## Hf2Au on AlAs(001)
ML-r2SCAN results
interface energy E_int: 0.65 J/m2

## amorphous Se-Sb-Ge (11 at.% Sb and 6 at.% Ge, balance Se)
ML-r2SCAN+D3 results
remark: a learned potential made the glass
ΔE_form: -0.02 eV atom⁻¹